compound, method, remark, result
CuPd(110) on BeAl2O4(100) (olivine structure), ML-r²SCAN+rVV10, this method failed a lab check, interfacial work of separation 1.68 J/m²
"interface of PbHfO3 with KNbO3, (001) orientation, at the in-plane lattice constant of PbHf0.25Sn0.75O3", an ML model of a dielectric-dependent hybrid+SOC, this method failed a lab check, band offset VBM(first layer) − VBM(second layer) 0.51 eV